Machine-learning estimates, not calculations

TaSb2(001)/Nb3Al2C(110) stack | estimated r²SCAN+rVV10 | work of separation: 3.7 J m-2
P6/mmm LaGa2(10-12) on Pm-3n Nb3Sn(100) | estimated r²SCAN+rVV10 | work of separation: 2.89 J m-2
CrBr3(0001)/InPS4(100) stack | estimated r²SCAN+rVV10 | work of separation: 0.17 J m-2
Pd3Sn(111)/Ti(0001) stack | estimated r²SCAN+rVV10 | work of separation: 4.53 J m-2